Machine-learning estimates, not calculations

When niobium arsenide (001) on a Ba₂ZnN₂ (101) substrate is calculated with ML-predicted r2SCAN+rVV10 (remark: this method failed a lab check: work of separation), the work of separation W_sep is 2.09 J/m2.
When LaNi₂ (110) on a dinickel silicide (001) substrate is calculated with ML-predicted r2SCAN+rVV10, the work of separation W_sep is 3.89 J/m2.
We ran ML-predicted r2SCAN+rVV10 on ScNi₂ (110) on a Mo₃Ge (100) substrate and found that its work of separation W_sep is 4.38 J/m2.
We ran ML-predicted r2SCAN+rVV10 on P63/mmc SrAgP(10-12) on P63/mmc LaSeF(10-12) and found that its work of separation W_sep is 1.58 J/m2.
When K(110) on TiSi2(001) (C49 structure) is calculated with ML-predicted r2SCAN+rVV10 (remark: this method has passed no lab check, and failed one on pairs that react), the work of separation W_sep is 0.8 J/m2.
When Im-3m Cs(100) on F-43m CdS(110) is calculated with ML-predicted r2SCAN+rVV10 (remark: this method failed a lab check: work of separation), the work of separation W_sep is 1.06 J/m2.
We ran ML-predicted r2SCAN+rVV10 on gold (001) bonded to zinc oxide (11−20) (wurtzite structure) (remark: this method failed a lab check: a work of adhesion's change between two substrates) and found that its work of separation W_sep is 1.14 J/m2.
We ran ML-predicted r2SCAN+rVV10 on scandium monosulfide (100) on a BaPd (111) substrate and found that its work of separation W_sep is 0.75 J/m2.
When P4/mmm CuAu(110) on Fm-3m PbSe(100) is calculated with ML-predicted r2SCAN+rVV10 (remark: this method failed a lab check: work of separation), the work of separation W_sep is 1.15 J/m2.
We ran ML-predicted r2SCAN+rVV10 on titanium diboride (0001) on a vanadium dihydride (111) substrate and found that its work of separation W_sep is 4.84 J/m2.
When Cmcm ScSi(010) on P4/mbm Mo3B2(100) is calculated with ML-predicted r2SCAN+rVV10, the work of separation W_sep is 3.12 J/m2.
We ran ML-predicted r2SCAN+rVV10 on nickel monoaluminide (110) bonded to calcium oxide (001) (rock salt structure) (remark: this method failed a lab check: a work of adhesion's change between two substrates) and found that its work of separation W_sep is 0.98 J/m2.
We ran ML-predicted r2SCAN+rVV10 on RbLaO₂ (10-14) on a bismuth oxyfluoride (001) substrate and found that its work of separation W_sep is 0.75 J/m2.
When rubidium oxide (110) on a strontium fluoride (110) substrate is calculated with ML-predicted r2SCAN+rVV10, the work of separation W_sep is 0.67 J/m2.
When rhombohedral copper aluminum oxide (01-12) on a cadmium germanium arsenide (100) substrate is calculated with ML-predicted r2SCAN+rVV10, the work of separation W_sep is 0.66 J/m2.
When Pm-3m NbO(110) on Pm-3m BaZrO3(110) is calculated with ML-predicted r2SCAN+rVV10 (remark: this method failed a lab check: work of separation), the work of separation W_sep is 2.4 J/m2.
We ran ML-predicted r2SCAN+rVV10 on P6/mmm NbB2(0001) on P63/mmc Ru(10-10) and found that its work of separation W_sep is 6.07 J/m2.
When P63mc AlN(11-20) on I4/mmm Ba2PbO4(110) is calculated with ML-predicted r2SCAN+rVV10, the work of separation W_sep is 2.03 J/m2.
We ran ML-predicted r2SCAN+rVV10 on P-6m2 MoP(10-10) on Imm2 SrSi6N8(100) (remark: this method failed a lab check: work of separation) and found that its work of separation W_sep is 1.39 J/m2.
We ran ML-predicted r2SCAN+rVV10 on Al₃Sc (111) bonded to silica (101) (α-cristobalite structure) (remark: this method failed a lab check: a work of adhesion's change between two substrates) and found that its work of separation W_sep is 0.29 J/m2.
When BaNbO₃ (100) on an AlInAs₂ (001) [zincblende (100)] substrate is calculated with ML-predicted r2SCAN+rVV10 (remark: this method failed a lab check: work of separation), the work of separation W_sep is 1.4 J/m2.
When scandium trialuminide (110) on a polar orthorhombic zirconia (110) substrate is calculated with ML-predicted r2SCAN+rVV10 (remark: this method failed a lab check: work of separation), the work of separation W_sep is 1.79 J/m2.
When lanthanum monosulfide (100) on a Ga₄GeO₈ (20-1) substrate is calculated with ML-predicted r2SCAN+rVV10 (remark: this method failed a lab check: work of separation), the work of separation W_sep is 1.17 J/m2.
We ran ML-predicted r2SCAN+rVV10 on HoHg (100) on an yttrium dodecaboride (110) substrate and found that its work of separation W_sep is 3.81 J/m2.
We ran ML-predicted r2SCAN+rVV10 on I222 Ag2BaSnS4(001) on Ibam Ba2ZnAs2(010) and found that its work of separation W_sep is 0.79 J/m2.
We ran ML-predicted r2SCAN+rVV10 on P-3m1 Ti2O(0001) on Cmc21 BaZnF4(110) (remark: this method failed a lab check: work of separation) and found that its work of separation W_sep is 2.35 J/m2.
When lead sulfide (100) on a nickel fluoride (100) substrate is calculated with ML-predicted r2SCAN+rVV10, the work of separation W_sep is 0.36 J/m2.
We ran ML-predicted r2SCAN+rVV10 on tantalum (110) bonded to SnO2-terminated barium stannate (001) (cubic perovskite structure) (remark: this method failed a lab check: a work of adhesion's change between two substrates) and found that its work of separation W_sep is 3.42 J/m2.
When In₄Sn₃O₁₂ (100) on an Ag₂BaGeS₄ (110) substrate is calculated with ML-predicted r2SCAN+rVV10, the work of separation W_sep is 1.37 J/m2.
When Pnma SrRuO3(010) on P4/nmm SnO(001) is calculated with ML-predicted r2SCAN+rVV10 (remark: this method failed a lab check: work of separation), the work of separation W_sep is 1.21 J/m2.
When iridium (001) bonded to lanthanum aluminate (10−10) (rhombohedral perovskite structure) is calculated with ML-predicted r2SCAN+rVV10 (remark: this method failed a lab check: a work of adhesion's change between two substrates), the work of separation W_sep is 1.42 J/m2.
We ran ML-predicted r2SCAN+rVV10 on titanium hydride (101) on a hafnium monosilicide (110) substrate and found that its work of separation W_sep is 2.12 J/m2.